crystal  space group  system  theory  remark  result
Ti8Nb3Sn2Sb2N8  Pmm2  -  ML-r2SCAN  -  total magnetic moment per atom 0.00 μB/atom
rhombohedral Na2Mn(WO3)2  R-3m  -  ML-r²SCAN+U shifted to the HSE06 gap  -  n(E ⊥ c) at 589 nm 2.5
orthorhombic CrOsSi  Cmcm  -  ML-r2SCAN  -  atomization energy per atom 5.7 eV/atom
Sb(0001)/ilmenite-structured MgTiO3(10−14) interface  -  -  ML-r²SCAN+rVV10  this method failed a lab check  Young's contact angle 83 degrees
monoclinic ZnGe13O15  Cm  -  ML-r2SCAN  -  atomization energy per atom 4.6 eV/atom
orthorhombic CsHoCdTe3  Cmcm  Li replacing Cd (Li_Cd)  ML-HSE06  further charges may be stable; 4f levels left out  Ec − ε(0/−1) 2.1 eV
monoclinic TlCa2Cl5  P21/c  -  ML-r²SCAN+rVV10  -  atomization energy per atom 4.1 eV/atom
orthorhombic Rb2YNpO8  Cmmm  -  ML-r2SCAN  -  energy separation to the next conduction band 0.4 eV
trigonal Ni6Pd2Ag  P-3m1  -  ML-r2SCAN  -  imaginary part of the dielectric constant due to interband transitions at 1.5 eV 25
rhombohedral Cs2O  R-3m  -  ML-r²SCAN+rVV10  -  vib. free energy (100 K) 9 meV atom⁻¹
CuIr5S8  F-43m  -  ML-r2SCAN  -  bandgap calculated with spin–orbit coupling (SOC) 0.0 eV
Mn2Al3Si  Fd-3m  -  ML-r2SCAN  -  d ln μ/d ln V of the magnetic moment μ 2.1
orthorhombic Cs2BrF  Pnma  -  ML-r²SCAN+rVV10  -  ΔEf with SOC -2.5 eV/atom
tetragonal CsNaAgPS4  I-4  -  ML-r²SCAN+rVV10  -  total magnetic moment per atom 0.00 μB/atom
trigonal Rb2Fe2Sb2O7  P-3m1  -  ML-r²SCAN shifted to the HSE06 gap  -  long-wavelength refractive index 1.8
tetragonal K2Mg6In5Bi3Rh8  P4/mmm  -  ML-r2SCAN  -  atomization energy per atom 3.6 eV/atom